Surrogate-model predictions for real and hypothetical materials (not simulated directly)

Crystal	Symmetry	Case	Functional	Surface energy [J/m²]
Li11Ge6	P-4m2	(112) surface	ML-DFT-r2SCAN	0.65